Surrogate-model predictions

estimated r²SCAN+rVV10 run on zirconium silicon selenide (001) deposited on iron diselenide (101) (remark: this method failed a lab check: work of separation) finished: work of separation = 0.31 J/m²